# Properties predicted by machine learning for real and hypothetical materials (not calculations)

Crystal	Functional	Remark	Electron barrier [eV]
iridium ditelluride/ML hafnium diselenide contact	ML-r2SCAN+rVV10 with HSE06 band edges	this method failed a lab check	0.3
monolayer SnS2 on HfSiS	ML-r2SCAN+rVV10 with HSE06 band edges	this method failed a lab check	0.2
Td-WTe2/ML bismuth telluride contact	ML-r2SCAN+rVV10 with HSE06 band edges	this method failed a lab check	-0.3
zirconium ditelluride/ML platinum diselenide contact	ML-r2SCAN+rVV10 with HSE06 band edges	this method failed a lab check	0.9